Machine-learning estimates, not calculations

Within ML-r2SCAN+rVV10, a cubic ZnSe (110)/tetragonal CuBSe2 (101) junction is found to have an ideal work of separation (W_sep) of 0.65 J/m². Within ML-r2SCAN+rVV10, a fcc Au (111)/orthorhombic ZrTe5 (010) junction is found to have an ideal work of separation (W_sep) of 0.7 J/m². Within ML-r2SCAN+rVV10, an orthorhombic Nb5B6 (010)/orthorhombic Cd2GeAs4 (001) junction (remark: this method failed a lab check: work of separation) is found to have an ideal work of separation (W_sep) of 2.58 J/m². Within ML-r2SCAN+rVV10, a rock-salt MgO (100)/rhombohedral ScBO3 (10-14) junction is found to have an ideal work of separation (W_sep) of 0.76 J/m². a hexagonal NiSb (10-10)/orthorhombic ScGe (001) junction was studied in ML-r2SCAN+rVV10, where its ideal work of separation (W_sep) equals 1.45 J/m². a trigonal Ta2C (10-10)/tetragonal TaMoN (001) junction was studied in ML-r2SCAN+rVV10, where its ideal work of separation (W_sep) equals 3.67 J/m². Within ML-r2SCAN+rVV10, an antiperovskite Ti3AlN (110)/orthorhombic RuGa2 (001) junction (remark: this method failed a lab check: work of separation) is found to have an ideal work of separation (W_sep) of 3.82 J/m². Within ML-r2SCAN+rVV10, an orthorhombic TiGe2 (111)/orthorhombic Pd3Te2 (010) junction is found to have an ideal work of separation (W_sep) of 1.93 J/m². a Zr (0001) coating on Ta-terminated TaN (0001) (tungsten carbide type) was studied in ML-r2SCAN+rVV10 (remark: this method has passed no lab check, and failed one on pairs that react), where its separation work equals 4.63 J/m². R-3m Bi2Se3(0001) on R-3m BaSiF6(11-20) was studied in ML-r2SCAN+rVV10, where its ideal work of separation (W_sep) equals 0.18 J/m². an orthorhombic SrRuO3 (100)/cubic TiW (110) [bcc (110)] junction was studied in ML-r2SCAN+rVV10, where its ideal work of separation (W_sep) equals 3.66 J/m². a tetragonal Zr9S2 (101)/trigonal SiO2 (10-10) junction was studied in ML-r2SCAN+rVV10 (remark: this method failed a lab check: work of separation), where its ideal work of separation (W_sep) equals 3.26 J/m². Fm-3m LiCl(100) on Ibam SiS2(010) was studied in ML-r2SCAN+rVV10, where its ideal work of separation (W_sep) equals 0.16 J/m². Within ML-r2SCAN+rVV10, a cubic TiN (100)/orthorhombic PtGe (001) junction is found to have an ideal work of separation (W_sep) of 1.4 J/m². R-3m Ba3Nb2O8(01-12) on Cmc21 Ge2ON2(100) was studied in ML-r2SCAN+rVV10, where its ideal work of separation (W_sep) equals 2.07 J/m². P-6m2 ZrTe(10-10) on Fm-3m Th(100) was studied in ML-r2SCAN+rVV10, where its ideal work of separation (W_sep) equals 1.58 J/m². a trigonal TiTe2 (0001)/hexagonal WC (11-20) junction was studied in ML-r2SCAN+rVV10, where its ideal work of separation (W_sep) equals 1.2 J/m². a CrB-type TaB (010)/perovskite NdRhO3 (100) junction was studied in ML-r2SCAN+rVV10 (remark: this method failed a lab check: work of separation), where its ideal work of separation (W_sep) equals 5.32 J/m². a K (110) coating on zircon-structured ZrSiO4 (101) was studied in ML-r2SCAN+rVV10 (remark: this method failed a lab check: a work of adhesion's change between two substrates), where its separation work equals 0.89 J/m². a tetragonal Zr5Te4 (100)/rhombohedral KErS2 (0001) junction was studied in ML-r2SCAN+rVV10 (remark: this method failed a lab check: work of separation), where its ideal work of separation (W_sep) equals 0.23 J/m². Within ML-r2SCAN+rVV10, P-31c Ti3O(0001) on Pmc21 AlInN2(100) [wurtzite (11-20)] (remark: this method failed a lab check: work of separation) is found to have an ideal work of separation (W_sep) of 3.96 J/m². an orthorhombic W2C (010)/tetragonal MgH2 (110) junction was studied in ML-r2SCAN+rVV10 (remark: this method failed a lab check: work of separation), where its ideal work of separation (W_sep) equals 2.55 J/m². Within ML-r2SCAN+rVV10, a hexagonal NbN (10-11)/orthorhombic Ir3Si4 (100) junction is found to have an ideal work of separation (W_sep) of 3.72 J/m². Within ML-r2SCAN+rVV10, an antiperovskite Ti3InN (100)/cubic CsPbCl3 (100) junction (remark: this method failed a lab check: work of separation) is found to have an ideal work of separation (W_sep) of 0.96 J/m². a Nb (110) coating on C-terminated ζ-Fe2N-structured W2C (110) was studied in ML-r2SCAN+rVV10 (remark: this method has passed no lab check, and failed one on pairs that react), where its separation work equals 4.54 J/m². Within ML-r2SCAN+rVV10, a hexagonal Ti2AlC (0001)/rhombohedral MoS2 (0001) junction (remark: this method failed a lab check: work of separation) is found to have an ideal work of separation (W_sep) of 3.15 J/m². Within ML-r2SCAN+rVV10, I4/m Ti4O5(100) on Fm-3m Al(100) is found to have an ideal work of separation (W_sep) of 1.84 J/m². Within ML-r2SCAN+rVV10, an orthorhombic W2C (101)/zircon-type GdVO4 (100) junction (remark: this method failed a lab check: work of separation) is found to have an ideal work of separation (W_sep) of 2.07 J/m². a rhombohedral Ni3Se2 (10-11)/tetragonal ZrO2 (001) junction was studied in ML-r2SCAN+rVV10 (remark: this method failed a lab check: work of separation), where its ideal work of separation (W_sep) equals 0.47 J/m². Within ML-r2SCAN+rVV10, a tetragonal Zr2Si (211)/hexagonal Tc (0001) junction is found to have an ideal work of separation (W_sep) of 4.16 J/m². an orthorhombic Na2S5 (001)/monoclinic ZrS3 (001) junction was studied in ML-r2SCAN+rVV10, where its ideal work of separation (W_sep) equals 0.27 J/m². a cubic LaPd3 (100)/cubic HfW2 (110) junction was studied in ML-r2SCAN+rVV10, where its ideal work of separation (W_sep) equals 4.69 J/m².